BaGe$_2$F$_6$ (No. 15) was studied in ML-r2SCAN (remark: without LO-TO splitting), where its highest Γ-point phonon frequency equals 548 cm⁻¹.